Note: every value here is a machine-learned estimate of the named method's result; none was calculated or measured. Some random noise has been added.

We consider Bᵢ-Zrᵢ in alpha-quartz SiO₂, for which the surrogate HSE06 binding energy (positive if they attract) (between neutral defects) is 2.4 eV.
[surrogate r2SCAN] The segregation energy (best interface site versus semiconductor bulk, negative values favour pile-up) for one Bi atom in place of a host Si atom where Sr (fcc) meets Si (110) (remark: an idealized interface) is -2.87 eV.
Surrogate HSE06 | a gallium–vacancy defect pair (Ga_Zr–Vac_Si) in zircon-type ZrSiO4 | Eb (neutral pair from neutral constituents, positive if bound) | 0.42 eV
The binding energy (positive if they attract) (between neutral defects) that surrogate HSE06 assigns to the vacancy-C pair (V_Ge–C_Si) in zinc-blende Si0.5Ge0.5 (chemically ordered alloy) is 0.06 eV.
Entry for a substitutional Mg atom at the SiGe (110) face beneath a layer of Gd3Si5 (remark: an idealized interface): surrogate r2SCAN interface segregation energy = about -1.5 eV.
The table lists the surrogate HSE06 pair binding energy for neutral defects (positive means attraction) for Cr on Si's site next to Cu on Ge's site in zinc-blende SiGe (F-43m, an ordered alloy) as 0.6 eV.
For reference, the surrogate HSE06 interstitial trapping energy for interstitial Au attached to a monovacancy with four B substituted in its first shell in diamond-cubic Ge (remark: all defects neutral) is 4.3 eV.
Density functional theory with surrogate HSE06 puts the interstitial trapping energy for the F_i defect attached to the vacancy-centred In3V cluster in diamond cubic Si (Fd-3m, No. 227) (remark: all defects neutral) at about 2.02 eV.
The surrogate r2SCAN+rVV10 prediction for the work of separation after relaxation of the Ag (111)-on-Nb2O5 (111) interface carrying 7.9 atoms/nm² of B (remark: this method failed a lab check: a work of adhesion's change between two substrates) is about 1.0 J m⁻².
With surrogate HSE06, the attachment energy (one extra neutral interstitial joining a neutral cluster, positive if bound) for B at an interstitial site attached to the dopant-decorated vacancy Se3V in diamond-cubic Ge (Fd-3m) is about 1.2 eV.
If surrogate HSE06 is used for Mn on Ge's site next to Y on Si's site in zinc-blende SiGe (F-43m, an ordered alloy), the resulting pair binding energy for neutral pair from neutral constituents (positive means attraction) is 1.97 eV.
The surrogate r2SCAN+rVV10 prediction for the work of separation (relaxed, with the impurity staying on whichever surface gives the lower energy) of the CuPd (110)/Sr-ended SrVO3 (001) boundary decorated with S impurities at 1.4e15 cm⁻² (remark: this method has passed no lab check, and failed one on pairs that react) is 1.17 J m⁻².
If surrogate r2SCAN+rVV10 is used for CuAu (101) on C49-type TiSi2 (010) with S impurities at 1.1e15 cm⁻² trapped beneath the film (remark: this method has passed no lab check, and failed one on pairs that react), the resulting work of separation (relaxed, with the impurity staying on whichever surface gives the lower energy) is 0.9 J m⁻².
The surrogate HSE06 data give the binding energy (positive if they attract) (between neutral defects) for the cobalt–aluminum complex (Co_{i}–Al_{Ge}) in zinc blende Si0.5Ge0.5 (F-43m, an ordered alloy) as 1.05 eV.
System: Ge on a host lattice site where Re meets Si (111) (remark: an idealized interface); functional: surrogate r2SCAN; dopant segregation energy (positive if the dopant prefers the semiconductor interior to every interface site): 0.26 eV.
For the total cluster binding energy of a single CSV defect in diamond cubic Si (Fd-3m) (remark: all defects neutral), surrogate HSE06 yields 3.68 eV.
